Machine-learning estimates, not calculations

orthorhombic yttrium trifluoride, gold diffusing interstitially, q=-1
functional: surrogate r²SCAN
migration barrier: 0.96 eV

rhombohedral yttrium oxyfluoride, bismuth diffusing interstitially, q=+1
functional: ML-estimated r²SCAN
migration barrier: 1.62 eV

HfO2 (Pca21), Ru migration by the interstitial mechanism, polar orthorhombic, charge 0
functional: ML-predicted r²SCAN
migration barrier: 1.85 eV

cuprite dicopper oxide, zirconium diffusing interstitially, q=+2
functional: ML-HSE06
migration barrier: 0.73 eV

zircon-type hafnium orthosilicate, argon diffusing interstitially, q=0
functional: ML-r²SCAN
migration barrier: 0.17 eV

diamond-cubic silicon, migration of the Zn$_{\mathrm{Si}}$–v$_{\mathrm{Si}}$ pair, q=+2
functional: ML-predicted r²SCAN
migration barrier: 1.21 eV

bixbyite yttrium(III) oxide, migration of the Nb$_{\mathrm{Y}}$–v$_{\mathrm{Y}}$ pair, q=-1
functional: ML-predicted r²SCAN
migration barrier: 3.27 eV

zinc-blende boron arsenide, molybdenum diffusing interstitially, q=0
functional: ML-r²SCAN
migration barrier: 2.67 eV

zinc-blende gallium(III) arsenide, carbon diffusing interstitially, q=-2
functional: ML-estimated HSE06
migration barrier: 1.12 eV

bixbyite scandium(III) oxide, migration of the As$_{\mathrm{O}}$–v$_{\mathrm{O}}$ pair, q=+3
functional: surrogate r²SCAN
migration barrier: 2.4 eV

rutile titania, tantalum diffusing interstitially, q=+5
functional: surrogate HSE06
migration barrier: 1.36 eV

wurtzite gallium(III) nitride, tungsten diffusing interstitially, q=+6
functional: ML-r²SCAN
migration barrier: 2.13 eV

zinc-blende aluminum arsenide, migration of the N$_{\mathrm{As}}$–v$_{\mathrm{As}}$ pair, q=+3
functional: ML-predicted r²SCAN
migration barrier: 2.21 eV

diamond-cubic carbon, migration of the Ca$_{\mathrm{C}}$–v$_{\mathrm{C}}$ pair, q=+2
functional: ML-r²SCAN
migration barrier: 8.31 eV

Ga2O3 (C2/m), P migration by the vacancy mechanism, β-phase, on O's site, paired with a vacancy of O, charge -1
functional: ML-predicted r²SCAN
migration barrier: 3.79 eV

rock-salt titanium mononitride, migration of the Ru$_{\mathrm{N}}$–v$_{\mathrm{N}}$ pair
functional: ML-r²SCAN
migration barrier: 3.76 eV